Estimated by a model fitted to DFT

SrHg(111) on top of RuAl$_{2}$(001) by ML-predicted r2SCAN+rVV10 (remark: this method failed a lab check: work of separation) -> work of separation per unit area 1.93 J m⁻²
NdGa$_{2}$(10-11) on top of SrSn$_{2}$As$_{2}$(0001) by ML-predicted r2SCAN+rVV10 -> work of separation per unit area 1.03 J m⁻²
BaAg$_{5}$(10-10) on top of GeSe(100) by ML-predicted r2SCAN+rVV10 (remark: this method failed a lab check: work of separation) -> work of separation per unit area 1 J m⁻²
In(101) on top of BaAgP(10-12) by ML-predicted r2SCAN+rVV10 (remark: this method failed a lab check: work of separation) -> work of separation per unit area 1.03 J m⁻²
R-3m Ba2NF(10-14) on P4/nmm Bi2OS2(001) by ML-predicted r2SCAN+rVV10 -> work of separation per unit area 0.66 J m⁻²
NbSb$_{2}$(001) on top of NiSi(111) by ML-predicted r2SCAN+rVV10 -> work of separation per unit area 3.08 J m⁻²
I4/mmm Ca4As2O(001) on I4/mmm Ba2PbO4(110) by ML-predicted r2SCAN+rVV10 -> work of separation per unit area 1.21 J m⁻²
TaB$_{2}$(10-11) on top of InAs(111)A by ML-predicted r2SCAN+rVV10 (remark: this method failed a lab check: work of separation) -> work of separation per unit area 1.21 J m⁻²
Fd-3m NdMg2(100) on I-42m Cu2HgSiTe4(001) by ML-predicted r2SCAN+rVV10 (remark: this method failed a lab check: work of separation) -> work of separation per unit area 2.09 J m⁻²
Pm-3m YbHg(100) on I41md NbP(001) by ML-predicted r2SCAN+rVV10 -> work of separation per unit area 2.83 J m⁻²
Cu(111) on top of KLaTe$_{2}$(0001) by ML-predicted r2SCAN+rVV10 (remark: this method failed a lab check: work of separation) -> work of separation per unit area 0.34 J m⁻²
I4/mmm Ba2ZrO4(001) on P42/mnm MgTa2O6(100) by ML-predicted r2SCAN+rVV10 -> work of separation per unit area 0.48 J m⁻²
Sb(0001) on top of CuAl$_{2}$(101) by ML-predicted r2SCAN+rVV10 -> work of separation per unit area 0.87 J m⁻²
PtGe(001) on top of YPt$_{3}$(100) by ML-predicted r2SCAN+rVV10 -> work of separation per unit area 3.47 J m⁻²
Ag(100) on top of LaH$_{2}$(111) by ML-predicted r2SCAN+rVV10 -> work of separation per unit area 1.55 J m⁻²
K(111) on top of Pd(100) by ML-predicted r2SCAN+rVV10 -> work of separation per unit area 1.54 J m⁻²